# A fitted model's guesses for possibly hypothetical materials (not first-principles results)

With ML-r2SCAN+U, we obtain for the (111) facet of B4La3O10S4Se2 (space group P23, No. 195) a filled surface states above valence top of 0.38 eV.

With ML-r²SCAN, we obtain for the (10-11) facet of CdF6Ir (space group R-3, No. 148) a filled surface states above valence top of 0.19 eV.